These calculated values have been blurred a little, so none is exact.

The table lists the approximate HSE06 energy of segregation to the interface from within InP for Mg in place of Al or In at the interface of In0.5Al0.5As on InP(001) (1.43×10¹⁴ per cm²) as -0.05 eV.
The energy of segregation to the interface from within InP that approximate r²SCAN assigns to S substituting for As or P at the In₀.₅Ga₀.₅As/InP(001) interface (impurity sheet density 1.43×10¹⁴ cm⁻²) is about -0.02 eV.
At the approximate r²SCAN level, the energy of segregation to the interface from within GaN for the AlN/GaN(0001) heterojunction with an interfacial F interstitial (impurity sheet density 2.85×10¹⁴ cm⁻²) is -0.48 eV.
For a system consisting of a substitutional Bi impurity (Ge or Si site) at the Ge-on-Si(110) interface (impurity sheet density 1.59×10¹⁴ cm⁻²), the approximate HSE06 energy of segregation from the germanium interior to the interface is about 0.01 eV.
Entry for Cd substituting for Ga or In at the In₀.₅Ga₀.₅P/GaAs(001) interface (impurity sheet density 1.56×10¹⁴ cm⁻²): approximate HSE06 energy of segregation to the interface from within GaAs = about -0.1 eV.
Property: energy of segregation to the interface from within In₀.₅Al₀.₅As; system: the S-on-As substitutional defect at the interface of In₀.₅Al₀.₅As on (001)-oriented In₀.₅Ga₀.₅As (impurity sheet density 1.44×10¹⁴ cm⁻²); approximate HSE06 value: about 0.04 eV.
